Approximate values from a learned model for possibly hypothetical materials.

| Formula | Symmetry | Functional | Volume magnetization μ$_{0M}$ [T] |
|---|---|---|---|
| Ni$_{2}$Ce$_{4}$N$_{3}$O$_{9}$ | Cmcm, No. 63 | ML-DFT-r2SCAN | 0.050 |
| Mg2Zr4Mn2Nb | Immm | ML-DFT-r2SCAN | 0.007 |